Learned estimates of DFT results for possibly hypothetical materials:

Task: estimate the ML-r2SCAN with hybrid band edges result for the amorphous B2Sr2O5/InP interface (remark: a learned potential made the glass; this method failed a lab check).
Answer: conduction-band offset ΔE_c (B2Sr2O5 minus InP) 2.90 eV

Task: estimate the ML-r2SCAN+rVV10 result for R-3c AlF3(01-12) on Pmn21 Cu2HgSiS4(110) (remark: this method failed a lab check).
Answer: work of interfacial separation 0.32 J m-2

Q: What does ML-r2SCAN meta-GGA give for the (310) Pd2VO6 surface (P42/mnm)?
A: The γ_surf is 1.18 J m-2.

Task: estimate the ML-r2SCAN meta-GGA result for MgCu8In3 (R3m).
Answer: plasma frequency ω_p 6.13 eV

Q: What does ML-r2SCAN meta-GGA give for a-(SiO2)0.936(Ga2O3)0.064 (remark: a learned potential made the glass)?
A: The predicted E_g including tail states is 4.77 eV.

Q: What does ML-r2SCAN+rVV10 with HSE06 band edges give for S_{Be} in CsCuBeS2 (Cmme) (at the defect's most favorable μ limit) (remark: further charges may be stable)?
A: The defect formation energy E^f for a mid-gap Fermi level is 1.83 eV.

Task: estimate the ML-r2SCAN meta-GGA result for Ca3Cu3Ge2 (Cmcm).
Answer: enthalpy of formation -0.40 eV atom⁻¹

Task: estimate the ML-r2SCAN+rVV10 result for CsNaPdSb2 (Cmcm).
Answer: hole mass 0.76 m_0

Q: What does ML-r2SCAN meta-GGA give for In in the Ni matrix (T = 400 K)?
A: The free energy of solute segregation to grain boundaries is -0.74 eV.

Q: What does ML-r2SCAN+rVV10 give for Ca2ZrS4 (P-1)?
A: The bulk modulus is 59 GPa.

Q: What does ML-r2SCAN+rVV10 give for OsSi(100) [P213]/LaCuOSe(102) [P4/nmm] (remark: this method failed a lab check)?
A: The work of interfacial separation is 1.88 J m-2.

Q: What does ML-r2SCAN+U give for Tl2CuNiF6 (P4/mmm)?
A: The hole mass is 1.36 m_0.

Q: What does ML-r2SCAN meta-GGA give for a TaNi2Ga/Si(001) stack, with In segregation?
A: The areal energy density of the interface is 0.65 J m-2.

Q: What does ML-r2SCAN meta-GGA give for the (10-12) BiTiTaO6 surface (P-31c)?
A: The γ_surf is 0.67 J m-2.

Task: estimate the ML-r2SCAN meta-GGA result for a dilute solid solution of manganese in fcc platinum.
Answer: dissolution energy from the elemental solute -2.15 eV

Q: What does an ML model of the study of a defect (r2SCAN, against HSE06's band edges) give for Al on Mg's site in MgO (P63mc) (remark: further charges may be stable)?
A: The E_f(defect) at E_F = (E_V + E_C)/2 for the most favorable chemical potentials is -1.49 eV.

Q: What does ML-HSE06 hybrid DFT give for C6H24F6N2O2Sn (P21/c)?
A: The predicted VBM–CBM gap is 7.48 eV.

Task: estimate the ML model of a dielectric-dependent hybrid+SOC result for the β-Al0.75In0.25GaO3–β-(Al0.375Ga0.625)2O3 heterointerface, pseudomorphic on β-In0.5Ga1.5O3(001) (remark: this method failed a lab check).
Answer: conduction band offset (β-Al0.75Ga1.25O3 relative to β-Al0.75In0.25GaO3) 0.11 eV

Task: estimate the ML-r2SCAN meta-GGA result for Al3V5Pt4W3 (P-1).
Answer: modulus of elasticity in shear 99 GPa

Q: What does ML-r2SCAN meta-GGA give for the Cr_Mo–Mo_Cr double antisite in Gd3CrMoO6S3 (P63/m) (charge: 0)?
A: The defect formation energy E_form of a closely spaced antisite pair is 3.32 eV.

Q: What does ML-RPBE give for the (131) GaFeB3 surface (Cmcm)?
A: The OH adsorption energy (RPBE) is -0.55 eV.

Task: estimate the ML-r2SCAN+rVV10 result for amorphous Sb38Te41Se21 (remark: a learned potential made the glass).
Answer: E-modulus 20.3 GPa

Q: What does ML-r2SCAN meta-GGA give for the Ru3Rh/amorphous ZrO2 interface, interfacial oxygen 7 nm⁻² (remark: a learned potential made the glass)?
A: The rigid work of separation is 1.96 J m-2.

Task: estimate the ML-r2SCAN meta-GGA result for Ba5Zn2(BO3)4F2 (C2/c).
Answer: bulk modulus 70 GPa

Task: estimate the ML-DD-RSH-CAM result for Te vacancy in SrAgTeF (P4/nmm) (remark: further charges may be stable).
Answer: trap level E_t − E_v (+1/0) 0.84 eV

Task: estimate the ML-r2SCAN+rVV10 result for a-(ZnO)0.58(HfO2)0.42 (remark: a learned potential made the glass).
Answer: E-modulus 113 GPa

Task: estimate the ML-r2SCAN meta-GGA result for V_{Al}⁰ in Ba3Al4O9 (P-1) (Al-rich).
Answer: formation enthalpy 11.68 eV

Task: estimate the ML-r2SCAN meta-GGA result for the (10-10) Hf3TiAl3 surface (P6mm).
Answer: vacuum work function 3.99 eV

Task: estimate the ML-r2SCAN, quasi-harmonic to first order result for K3NaTi10B24 (P1).
Answer: average linear CTE at 300 K (r2SCAN) 8.0 10⁻⁶/K

Task: estimate the ML-r2SCAN meta-GGA result for Ti2Zn2Sn (Cmmm).
Answer: ρ(300 K) 43.4 μΩ-cm

Task: estimate the ML-r2SCAN meta-GGA result for Ca3La2 (R-3m).
Answer: predicted VBM–CBM gap 0.00 eV

Q: What does ML-r2SCAN with HSE06's shift give for a-Si0.7B0.24Al0.06O1.715N0.09 (remark: a learned potential made the glass; this method failed a lab check)?
A: The predicted Tauc gap is 7.04 eV.